Rough figures, taken from calculations and perturbed at random.

For IrP3 (100) on top of SrBi2Ta2O9 (100), we find the approximate r2SCAN+rVV10 with HSE06 band edges conduction band offset ΔE_c (positive if lower in SrBi2Ta2O9) to be about 1.13 eV.
The entry for AgCuS (100) on top of LaNbO4 (22-1) records the approximate r2SCAN+rVV10 with HSE06 band edges conduction band offset ΔE_c (positive if lower in LaNbO4) as about -1.59 eV.
As for Bi2Se3 (0001) on top of GaSb (111)A, the conduction band offset ΔE_c (positive if lower in GaSb) with approximate r2SCAN+rVV10 with HSE06 band edges comes out at -0.82 eV.
The conduction band offset ΔE_c (positive if lower in CaS) obtained with approximate r2SCAN+rVV10 with HSE06 band edges for SrSnO3 (010) on top of CaS (100) is -1.4 eV.
Next is B6As (10-11) on top of cubic GaN (110), where approximate r2SCAN+rVV10 with HSE06 band edges puts the conduction band offset ΔE_c (positive if lower in GaN) at 0.49 eV.
Approximate r2SCAN+rVV10 with HSE06 band edges | rhombohedral Ga2O3 (01-12) on top of ScNbO4 (010) | conduction band offset ΔE_c (positive if lower in ScNbO4) | 0.48 eV
In the approximate r2SCAN+rVV10 with HSE06 band edges description of BaS3 (001) on top of Sc2O3 (100), the conduction band offset ΔE_c (positive if lower in Sc2O3) is -1.3 eV.
We report the approximate r2SCAN+rVV10 with HSE06 band edges conduction band offset ΔE_c (positive if lower in Cu2CdSnTe4) for Cu3TaS4 (110) on top of Cu2CdSnTe4 (101) as 1.64 eV.
